Estimates, from a fitted model

For each compound: ML-estimated Debye temperature Θ_D [K]; ML-estimated atomic volume [Å³]; ML-estimated thermal conductivity [W m⁻¹ K⁻¹]; ML-estimated Young modulus [GPa]; ML-estimated formation enthalpy [eV/atom]
VInNi₂: 260 13.55 11.5 123 -0.15
CaAg₂Bi₂: 140 26.0 18.0 42.3 -0.36
CeAuSn₂: 200 24.7 14.5 85 -0.68
cubic Ag₀.₈₉Mg₀.₁₁ (No. 225): 230 17.08 242 83 -0.07
AuP2: 280 18.55 2.69 108 -0.13
tetragonal CsMgAs (No. 129): 210 30.9 2.30 39.0 -0.81
Na₀.₄₈Al₀.₉₈Ge₁.₅₂Ga₀.₀₁₄: 280 21.7 4.00 55 -0.17
Mg(MnAl)₆: 500 14.32 10.5 170 -0.22
Fe2Sb3: 280 19.49 2.93 120 -0.08
CdYbF₅: 320 12.96 2.06 95 -3.46
ZrNbTa: 190 19.93 16.7 86 -0.05
Zr₂Ge: 400 19.82 28.4 214 -0.84
LuMnGe: 290 18.53 3.06 144 -0.63
DyYSn₂: 250 26.7 17.1 94 -0.86
Sr₃As₂: 230 32.3 1.51 50 -1.24
SrP₂Au₂: 220 20.1 13.6 85 -0.61
cubic CsMg₁₃ (No. 226): 330 26.6 31.5 45.9 0.00
Sr₂MgLu₂O₆: 400 13.85 2.19 181 -3.46
Ta₀.₇₇W₀.₂₃B: 560 10.94 52 543 -0.76
Cd₂C: 290 16.28 16.7 112 0.58
Cs₀.₉₇Ag₀.₀₃O₁.₈₇: 140 24.2 1.09 16.2 -1.02
BF₅: 210 13.05 2.60 13.1 -1.91
KNa₂Si₁₇: 500 20.0 13.2 111 -0.05
TiPMn: 570 12.98 10.7 274 -1.00